Estimates, from a fitted model

# ML-estimated band-gap energy [eV]; ML-estimated enthalpy of formation [eV atom⁻¹]; ML-estimated optical dielectric constant; ML-estimated maximum zone-centre phonon frequency [cm⁻¹]
Nd4Se2.97Te0.03O4 [Amm2, orthorhombic], 1.9, -3.0, 7.1, 464
As2 Ba1 Mg1 Sr1, 1.4, -1.2, 7.5, 263
OsSb0.5In0.5S, 0.9, -0.34, 13.1, 385
B3Se, 2.7, -0.20, 6.8, 1233
Gd12SnO20, 5.3, -3.6, 3.92, 641
Cd0.15Mg0.05In2.4Ag0.4Te4, 0.73, -0.39, 9.0, 214
Br9 In2 Rb3, 3.4, -1.5, 3.10, 217
Ba1 Ni2 P2 S8, 1.9, -0.80, 5.8, 599
Bi4 Cl20 Ni1 Rb6, 2.5, -1.5, 3.38, 309
Cu2 Ge1 Pb1 S4 [Pmn21, orthorhombic], 1.8, -0.43, 8.3, 391
Rb0.92Li0.08Be2F5, 10.6, -3.5, 1.76, 947
Gd0.9La0.1ScS3, 2.0, -2.3, 7.3, 362
Nd1 P3 Zn3, 0.50, -0.74, 12.5, 331
C4H19Cs19Hg7N3.88P0.12Se19, 2.1, -0.59, 4.15, 1926
P0.02As1.98Se3, 1.9, -0.16, 9.3, 299
CuAs2S6, 1.6, -0.12, 7.9, 458
O14 S1 Sm2 W4, 3.0, -2.6, 4.40, 964
Y(FeTe2)3, 0.05, -0.50, 16.8, 230
Ni1 O5 Sr1 Y2, 2.5, -3.1, 4.14, 766
Al1 Eu1 Mg2 N3, 2.0, -1.2, 5.4, 721
Zr0.94Cr0.06NF, 2.7, -2.7, 5.2, 732
RbMnAlSe4 [I-4], 1.8, -1.0, 5.1, 382
GdGa(SbO4)2, 3.6, -2.3, 3.93, 803
Cs2 Dy1 I9 Te1, 1.8, -1.1, 4.59, 175